Estimates, from a fitted model

Columns: ML-estimated formation enthalpy [eV/atom]; ML-estimated characteristic Debye temperature [kelvin]; ML-estimated volume per atom [Å³ per atom]; ML-estimated thermal conductivity [W/mK]
La-Al-Ni compound LaAl0.06Ni4.94: -0.27 363 14.38 33.2
Sm5Ir4: -0.69 180 22.8 7.4
Ga0.21Pr0.63Te (gallium praseodymium telluride): -1.5 206 30.4 0.83
C6Cl6IK: -0.27 164 21.8 1.13
Mg0.92Ga1.99Al0.01O4 (magnesium gallium aluminum oxide): -2.5 624 10.15 11.2
AgHgF3 (Cmmm): -1.4 171 15.00 1.02
S2O2: -0.9 205 19.49 4.33
KOPS: -1.4 223 22.6 1.52